Task: estimate the ML-r2SCAN result for an IrCa gate electrode on amorphous Al2O3 (remark: a learned potential made the glass).
Answer: unrelaxed work of separation 2.17 J/m²

Task: estimate the ML-r2SCAN result for a largely disordered Ta3Ba gate electrode on amorphous HfO2 (remark: a learned potential made the glass).
Answer: unrelaxed work of separation 3.13 J/m²

Q: What does ML-r2SCAN give for a crystalline Hf3Rh gate electrode on amorphous Al2O3, interfacial oxygen 4.5 nm⁻² (remark: a learned potential made the glass)?
A: The unrelaxed work of separation is 3.27 J/m².

Task: estimate the ML-r2SCAN result for crystalline RuTi on amorphous Al2O3 (remark: a learned potential made the glass).
Answer: unrelaxed work of separation 3.46 J/m²

Q: What does ML-r2SCAN give for a crystalline V3MoN4 gate electrode on amorphous Al2O3 (remark: a learned potential made the glass)?
A: The unrelaxed work of separation is 1.25 J/m².

Task: estimate the ML-r2SCAN result for a PtLu gate electrode on amorphous SiO2 (remark: a learned potential made the glass).
Answer: unrelaxed work of separation 1.67 J/m²

Q: What does ML-r2SCAN give for crystalline Ta3YN4 on amorphous HfO2 (remark: a learned potential made the glass)?
A: The unrelaxed work of separation is 1.83 J/m².

Q: What does ML-r2SCAN give for a crystalline Ta3MoN4 gate electrode on amorphous ZrO2, interfacial oxygen 2 nm⁻² (remark: a learned potential made the glass)?
A: The unrelaxed work of separation is 3.55 J/m².